| Formula | Space group | Case | Theory | Remark | Result |
|---|---|---|---|---|---|
| rhombohedral Ba6Ge4As2P3 | R3m | - | ML-r²SCAN | - | predicted band gap 0.0 eV |
| bilayer Cu3Se2O6Sb2 | - | - | ML-r2SCAN+rVV10 | this method failed a lab check | work of separation 0.31 J/m² |
| ditellurium pentoxide (001)/MgAu(100) interface | - | - | ML-r2SCAN+rVV10 | this method failed a lab check | work of separation 2.7 J/m² |
| aluminum antimonide (110)/strontium oxide (100) junction | - | - | ML-r2SCAN+rVV10 with HSE06 band edges | - | valence offset (film less substrate) 2.5 eV |
| orthorhombic Li2MnGeO4 | Pmn2_1 | - | ML-r2SCAN+U | - | predicted band gap 3.1 eV |
| rhombohedral ordered Na2.25K0.75B6O10Br | R3m | - | ML-PBE0 | - | formation energy -2.4 eV/atom |
| 1L α-In2Se3 (octahedral indium down) on a titanium nitride (100) electrode | - | - | ML-r2SCAN+rVV10 | - | unrelaxed work of separation 1.0 J/m² |
| monoclinic K3Rb3Po2O | C2/c | - | ML-r²SCAN | - | static dielectric constant 9 |
| trigonal LiZr4Al3W2C9 | P-3 | - | ML-r²SCAN | - | bulk modulus 212 GPa |
| KTi2B2O | P4/mmm | (001) surface | ML-r²SCAN | - | surface energy 0.3 J/m2 |
| hexagonal Ba2FeScO6 | P6_3mc | - | ML-r2SCAN+U | - | formation energy -2.7 eV/atom |
| hexagonal La3TlSnS7 | P6_3 | (10-10) surface, from the bulk band edges | ML-HSE | - | ionization potential 5.7 eV |
| β-Al1.25In0.5Ga0.25O3/β-Al0.5In0.25Ga1.25O3 interface, (−201) orientation, at the in-plane lattice constant of β-Al0.5In0.25Ga1.25O3 | - | - | an ML model of a dielectric-dependent hybrid + spin-orbit coupling | this method failed a lab check | electron barrier from the first layer into the second -0.4 eV |
| In0.5Al0.125Ga0.375As0.6875P0.3125/Zn0.8125Mg0.1875S0.4375Se0.5625 interface, (001) orientation, at the in-plane lattice constant of GaAs | - | - | ML-HSE06 + spin-orbit coupling | this method failed a lab check | hole barrier from the first layer into the second 1.2 eV |
| InAs0.875P0.125/In0.8125Ga0.1875As0.0625P0.9375 interface, (001) orientation, at the in-plane lattice constant of InAs0.75P0.25 | - | - | ML-HSE06 + spin-orbit coupling | this method failed a lab check | electron barrier from the first layer into the second 0.4 eV |
| interface between VNi2 and germanium(110) | - | - | ML-r2SCAN with HSE06 band edges | this method failed a lab check | electron barrier 0.5 eV |
| trigonal Y3Au3Ga8 | P-3m1 | (10-10) surface | ML-GGA-PBEsol | - | work function 3.9 eV |
| bilayer SrThI6 | - | - | ML-r2SCAN+rVV10 | this method failed a lab check | work of separation 0.27 J/m² |
| monoclinic BaGe(PO4)2 | C2/m | - | ML-HSE | - | static dielectric constant 9 |
| C-type Nd2O3 | - | (110) surface | ML-r2SCAN+U | 4f levels left out | ionization potential 4.7 eV |
| NiSnF6 | R-3 | - | ML-r2SCAN+U and HSE06 | - | electronic permittivity 2.2 |
| Hf0.5Mg0.25La0.16Al0.09O1.63 glass | - | - | ML-r2SCAN+rVV10 | a learned potential made the glass | Young's modulus 127 GPa |
| monoclinic Ba2Ca5Zn4In4Ga5 | C2/m | - | ML-r²SCAN | - | formation energy -0.5 eV/atom |
| orthorhombic Rb8H3Se2I8F | Cmmm | - | ML-r2SCAN+rVV10 | - | hole mass 6 m_e |